Approximate values from a learned model for known or invented materials (not simulated directly):

When monoclinic YSiNbO$_{6}$ (No. 14) is calculated with ML-HSE06, on the structure from r2SCAN, the electronic permittivity in HSE06 is 3.78.
When monoclinic NbCoBiNaO$_{6}$ (No. 7) is calculated with ML-HSE06, on the structure from r2SCAN+U, the electronic permittivity is 5.68.
When monoclinic FeCdMgSi$_{2}$N$_{5}$ (No. 4) is calculated with ML-r²SCAN, the electronic permittivity by r2SCAN is 5.88.
When K3ScV2O8 (P-3m1) is calculated with ML-r²SCAN, the electronic permittivity by r2SCAN is 3.36.
We ran ML-r2SCAN+U+rVV10 and HSE06 on MnC6O6N2H6Se2F6 (P-1) and found that its electronic permittivity is 2.46.
We ran ML-r²SCAN on triclinic Bi$_{4}$V$_{2}$Sr$_{3}$Te$_{3}$S$_{11}$ (No. 2) and found that its electronic permittivity by r2SCAN is 10.4.
We ran ML-r2SCAN+U and HSE06 on rhombohedral Cu$_{3}$GeTa$_{3}$O$_{11}$ (No. 167) and found that its electronic permittivity is 5.31.
When Cu2ZnSiSe4 (I-42m) is calculated with ML-r²SCAN, the electronic permittivity is 8.4.
We ran ML-HSE on monoclinic UBaRbS$_{4}$ (No. 8) and found that its electronic permittivity is 5.04.
We ran ML-HSE on triclinic V$_{11}$Sc$_{3}$Mg$_{2}$SrO$_{26}$ (No. 2) and found that its electronic permittivity is 4.99.
When orthorhombic Ag$_{2}$Te (No. 63) is calculated with ML-r²SCAN, the electronic permittivity by r2SCAN is 12.6.
We ran ML-r²SCAN on Bi3MnFe3ThO12 (R3) and found that its electronic permittivity by r2SCAN is 6.62.
When monoclinic double perovskite MoCaSr$_{2}$O$_{6}$ is calculated with ML-r²SCAN, the electronic permittivity is 4.31.
We ran ML-r2SCANh on monoclinic La$_{3}$YO$_{6}$ (No. 11) and found that its electronic permittivity is 4.08.
We ran ML-r²SCAN on orthorhombic MgBa$_{4}$Ge$_{2}$N$_{6}$ (No. 70) and found that its electronic permittivity by r2SCAN is 5.66.
When Rb5LiBi2 (C2/c) is calculated with ML-r²SCAN, the electronic permittivity by r2SCAN is 6.74.
We ran ML-r²SCAN on monoclinic ZnEuB$_{5}$O$_{10}$ (No. 14) and found that its electronic permittivity is 3.56.
When SrMgMnGeO6 (Cm) is calculated with ML-r²SCAN, the electronic permittivity by r2SCAN is 4.44.
We ran ML-r²SCAN on monoclinic WNa$_{4}$O$_{5}$ (No. 12) and found that its electronic permittivity by r2SCAN is 3.15.
When orthorhombic Sc$_{8}$Zn$_{6}$Sb$_{2}$Ru$_{2}$O$_{27}$ (No. 33) is calculated with ML-r²SCAN, the electronic permittivity by r2SCAN is 4.97.
When monoclinic USr$_{2}$Li$_{3}$S$_{6}$ (No. 12) is calculated with ML-HSE, the electronic permittivity is 4.78.
We ran ML-r²SCAN on tetragonal Be$_{2}$Hf$_{3}$S$_{7}$O (No. 122) and found that its electronic permittivity is 7.50.
We ran ML-HSE on orthorhombic InMgLaS$_{4}$ (No. 74) and found that its electronic permittivity is 5.44.
We ran ML-HSEsol on Al2GaAs3 (F-43m) and found that its electronic permittivity is 9.0.
When rhombohedral Al$_{3}$Na$_{2}$RbO$_{6}$ (No. 166) is calculated with ML-r²SCAN, the electronic permittivity is 2.92.
We ran ML-r2SCAN+U+rVV10 and HSE06 on orthorhombic Fe$_{4}$V$_{9}$Zr$_{3}$Mg$_{3}$O$_{36}$ (No. 36) and found that its electronic permittivity is 4.38.
We ran ML-HSEsol on rhombohedral HgAgCl$_{2}$ (No. 166) and found that its electronic permittivity is 4.28.
We ran ML-HSE on CaMn3Si2O8 (Pmn21) and found that its electronic permittivity is 3.15.
We ran ML-HSE on monoclinic Au$_{2}$MgF$_{8}$ (No. 11) and found that its electronic permittivity is 2.49.
When orthorhombic Sn$_{8}$Hf$_{7}$GeS$_{23}$ (No. 62) is calculated with ML-r²SCAN, the electronic permittivity by r2SCAN is 8.6.
We ran ML-r²SCAN on rhombohedral SnMgF$_{6}$ (No. 148) and found that its electronic permittivity by r2SCAN is 2.03.
We ran ML-HSE on tetragonal ZnCdSb$_{4}$ (No. 76) and found that its electronic permittivity is 12.7.